* Rh₂ZnAl in Fm3̄m, cubic, neutral Zn vacancy, under zinc-rich conditions: ML-r²SCAN E_f 2.68 eV
* ordered Ba₀.₂₅Ca₀.₇₅SeO₄ in P2, monoclinic, neutral O vacancy, under oxygen-rich conditions: ML-r²SCAN E_f 1.00 eV
* ZrGaB in P4/nmm, neutral Ga vacancy, Ga-rich: ML-r²SCAN E_f 0.77 eV
* Mg3ZnS4 in P-43m, neutral S vacancy, S-rich: ML-r²SCAN E_f 4.55 eV
* CuIn3P2Te2 in Cmm2, neutral Cu vacancy, Cu-rich: ML-r²SCAN E_f 0.36 eV
* Mg₂GaPN₄ in Pmn2₁, orthorhombic, neutral N vacancy, under nitrogen-rich conditions: ML-r²SCANh E_f 3.91 eV
* SmSb₃Se₆ in P2₁/m, monoclinic, neutral Se vacancy, under selenium-rich conditions: ML-r²SCAN+rVV10 E_f 1.56 eV
* Sr₈MgIr₂Au in F4̄3m, cubic, neutral Ir vacancy, under iridium-rich conditions: ML-r²SCAN E_f 0.62 eV